# A fitted model's guesses (not simulated directly)

hexagonal Tl2S2 (P-62m) by ML-r2SCAN+rVV10 and r2SCAN -> Fröhlich coupling constant α for holes 1.52
CsCuPTeSe2 (P21/c) by ML-r²SCAN -> Fröhlich coupling constant α for holes 2.78
orthorhombic AgBa2F6 (Cmce) by ML-r²SCAN -> Fröhlich coupling constant α for holes 8.9
CuInGeTe4 (I-4) by ML-r2SCAN+rVV10 and r2SCAN -> Fröhlich coupling constant α for holes 0.222
monoclinic Sc4La8S9N6 (C2/c) by ML-r²SCAN -> Fröhlich coupling constant α for holes 1.99
rhombohedral Ba2PCl (R-3m) by ML-r2SCAN+rVV10 and r2SCAN -> Fröhlich coupling constant α for holes 5.4
monoclinic TaBiO4 (C2/c) by ML-r²SCAN -> Fröhlich coupling constant α for holes 2.82
monoclinic Ba8GeTe3Se6O (C2/m) by ML-r2SCAN+rVV10 and r2SCAN -> Fröhlich coupling constant α for holes 3.4
K3NbO4 (P-1) by ML-r²SCAN -> Fröhlich coupling constant α for holes 14.8
rhombohedral RbBS2 (R-3m) by ML-r2SCAN+rVV10 and r2SCAN -> Fröhlich coupling constant α for holes 4.5
monoclinic CaS2F10 (C2/c) by ML-r2SCAN+rVV10 and r2SCAN -> Fröhlich coupling constant α for holes 14.3
orthorhombic ZnK3Ge9As2P6 (Pmc21) by ML-r2SCAN+rVV10 and r2SCAN -> Fröhlich coupling constant α for holes 0.71
triclinic K2CdSbS4H (P-1) by ML-r2SCAN+rVV10 and r2SCAN -> Fröhlich coupling constant α for holes 4.7
monoclinic InCdAgSe3 (Cm) by ML-r2SCAN+rVV10 and r2SCAN -> Fröhlich coupling constant α for holes 0.74
LaGdO2Te (P21/m) by ML-r²SCAN -> Fröhlich coupling constant α for holes 2.25
monoclinic ScSbSe3 (P21/m) by ML-r2SCAN+rVV10 and r2SCAN -> Fröhlich coupling constant α for holes 0.94
triclinic Ag6Cr2S7OF2 (P-1) by ML-r²SCAN -> Fröhlich coupling constant α for holes 1.89
BaAl2Hf2O8 (P-3) by ML-r²SCAN -> Fröhlich coupling constant α for holes 11.0
monoclinic NaHTeOCl4 (P21) by ML-r²SCAN -> Fröhlich coupling constant α for holes 7.8
rhombohedral ZnNdPO (R-3m) by ML-r²SCAN -> Fröhlich coupling constant α for holes 0.96
Tl3Rh2Se3BrO13 (R-3) by ML-r²SCAN -> Fröhlich coupling constant α for holes 7.7
triclinic InAsSeS3 (P1) by ML-r2SCAN+rVV10 and r2SCAN -> Fröhlich coupling constant α for holes 1.38
triclinic Rb6Mn3P3RuO16 (P1) by ML-r²SCAN -> Fröhlich coupling constant α for holes 13.3
tetragonal BeCdSi2Ag4S8 (I-42m) by ML-r²SCAN -> Fröhlich coupling constant α for holes 1.28